Rough figures, taken from calculations and perturbed at random

At the approximate HSE06 level, a Hf_Al substitution beside F in place of one O atom in alpha-Al2O3 (R-3c) (remark: some electrons of F_O–Hf_Al(-3) may be the host's own; some electrons of Hf_Al(-2) may be the host's own) shows a binding energy for F_O(-1) + Hf_Al(-2) → F_O–Hf_Al(-3) of 2.9 eV. According to approximate HSE06, a nearest-neighbor pair of Zr substituting for Hf and Ti replacing a Hf atom in ferroelectric orthorhombic HfO2 (remark: the host may rearrange around Ti_Hf(+2)) has an association energy for Ti_Hf(+2) + Zr_Hf(0) → Ti_Hf–Zr_Hf(+2) of 0.14 eV. At the approximate HSE06 level, interstitial C beside Cl replacing a C atom in 4H-SiC (remark: Cl_C–C_i(-1) has rearranged away from the named sites) shows a binding energy (positive if they attract) (Fermi level at the conduction band's bottom) of 2.6 eV. At the approximate HSE06 level, substitutional Zn on the Ga sublattice next to a H_i interstitial in zinc-blende GaP shows a binding energy (positive if they attract) (Zn_Ga(-1) + H_i(-1) → Zn_Ga–H_i(-2)) of -0.6 eV. At the approximate HSE06 level, substitutional S on the O site with Cu at an interstitial site as its nearest neighbour in quartz (SiO2) (P3221) (remark: S_O–Cu_i(+2) is lower with its parts further apart; S_O(+2) may not be converged; the host may rearrange around S_O(+2)) shows a binding energy (positive if they attract) (Fermi level at the valence band's top) of -0.67 eV. At the approximate HSE06 level, Nb on Mo's site next to P on S's site in bulk 2H-MoS2 shows a fixed-charge binding energy (q = 0) of -0.31 eV. According to approximate HSE06, a nearest-neighbor pair of a vacancy on the Ga site and a Sn atom occupying a Ga site in hexagonal GaN has a reaction energy gain for Sn_Ga(+1) + v_Ga(-2) → Sn_Ga–v_Ga(-1) of 0.89 eV. According to approximate HSE06, the nearest-neighbour pair of Cu on the Ga sublattice and Si occupying one As site in zinc-blende GaAs (remark: Cu_Ga–Si_As can rearrange into a lower defect) has a E_B (neutral) of 0.93 eV. At the approximate HSE06 level, a vacancy of Ge next to interstitial F in diamond-cubic Ge (Fd-3m) shows a binding energy (positive if they attract) (v_Ge(-1) + F_i(-1) → v_Ge–F_i(-2)) of 1.1 eV. According to approximate HSE06, Si at a site normally held by C as a nearest neighbour of Sn at a site normally held by C in C (Fd-3m) (remark: Si_C–Sn_C(-2) may not be converged) has a complex binding energy, Si_C(0) + Sn_C(0) + 2 e⁻ → Si_C–Sn_C(-2) of -1.93 eV. According to approximate HSE06, an empty Sc lattice site immediately neighbouring one Al atom in place of a host Sc atom in cubic Sc2O3 (Ia-3) has a pair binding energy (Al_Sc(0) + v_Sc(-3) → Al_Sc–v_Sc(-3)) of 0.39 eV. According to approximate HSE06, the Sc_Zr-Ta_Zr complex in monoclinic ZrO2 (remark: the host may rearrange around Sc_Zr(+1)) has a fixed-charge binding energy (q = +2) of -0.03 eV. According to approximate HSE06, Sc substituting for Hf next to an extra, interstitial H atom in Hf0.5Zr0.5O2 in hafnia's polar orthorhombic form, with Hf and Zr in alternate (001) planes has a charge-neutral pair binding energy of 4.11 eV. According to approximate HSE06, substitutional Sr on the La sublattice paired with the O vacancy in hexagonal La2O3 has a binding energy (positive if they attract) (Sr_La(-1) + v_O(+2) → Sr_La–v_O(+1)) of 0.35 eV. According to approximate HSE06, a nearest-neighbor pair of Ca at a Ga site and C at an O site in β-Ga2O3 (C2/m) (remark: the host may rearrange around C_O–Ca_Ga(+3); C_O–Ca_Ga(+3) may not be converged) has a charge-conserving binding energy for C_O(+4) + Ca_Ga(-1) → C_O–Ca_Ga(+3) of 1.56 eV. At the approximate HSE06 level, the Al_Si-Te_Si pair in c-Si shows a complex binding energy for total charge +1 of 1.36 eV. According to approximate HSE06, Zr on Y's site next to Zr on Y's site in cubic Y2O3 has a binding energy (positive if they attract) (Zr_Y(-1) + Zr_Y(-1) → Zr_Y–Zr_Y(-2)) of -0.38 eV. According to approximate HSE06, Ag at a site normally held by Zn immediately neighbouring the Zn vacancy in zinc-blende ZnS (remark: Ag_Zn–v_Zn can rearrange into a lower defect) has a binding energy of the pair in charge state -3 of -0.54 eV. At the approximate HSE06 level, the S_As-H_i pair in CuAu-I ordered InGaAs2 (P-4m2) (an ordered alloy) shows a binding energy (positive if they attract) (between neutral defects) of 0.13 eV. At the approximate HSE06 level, the first-neighbour pair formed by substitutional C on the N site and C occupying one N site in 2H-AlN shows a binding energy (positive if they attract) (between neutral defects) of 0.88 eV. At the approximate HSE06 level, magnesium on the boron site paired with the boron vacancy in bulk hexagonal BN (remark: Mg_B–v_B(0) can rearrange into a lower defect; Mg_B–v_B(0) has rearranged away from the named sites; Mg_B–v_B can rearrange into a lower defect; v_B can rearrange into a lower defect) shows a binding energy with pair and constituents neutral of 3.8 eV. According to approximate HSE06, the O_S-Re_W pair in bulk 2H-WS2 (remark: the donor level of Re_W is probably too deep) has a binding energy in the neutral charge state of -0.49 eV. At the approximate HSE06 level, an extra O atom between lattice sites in the first coordination shell of C on the Si sublattice in beta-Si3N4 (remark: C_Si–O_i(+2) can rearrange into a lower defect; C_Si–O_i can rearrange into a lower defect; the host may rearrange around C_Si–O_i(+2)) shows a fixed-charge binding energy for C_Si(+1) + O_i(+1) → C_Si–O_i(+2) of 1.38 eV. At the approximate HSE06 level, a single P atom replacing Si adjacent to the Si monovacancy in hafnon (HfSiO4) (remark: P_Si–v_Si(-3) may not be converged; P_Si–v_Si can rearrange into a lower defect; v_Si(-4) may not be converged; v_Si can rearrange into a lower defect) shows a binding energy of the -3 complex of 1.1 eV.